Surrogate-model predictions

m-ZrO2, N–N complex (N_O–N_i) by ML-HSE06 (remark: shallow levels aren't counted) => trap level Et − Ev (2+/4+) 1.35 eV
monoclinic HfZrO4 [Pc], vacancy–Cu complex (Vac_O–Cu_i), atomically ordered alloy by ML-HSE06 (remark: shallow levels aren't counted) => trap level Et − Ev (+/3+) 3.3 eV
orthorhombic HfO2 [Pca21], vacancy–K complex (Vac_O–K_i) by ML-HSE06 (remark: shallow levels aren't counted) => trap level Et − Ev (+/3+) 3.56 eV
3C-SiC [F-43m], Cl–vacancy complex (Cl_C–Vac_Si) by ML-predicted HSE06 (remark: shallow levels aren't counted) => trap level Et − Ev (+/2+) 0.9 eV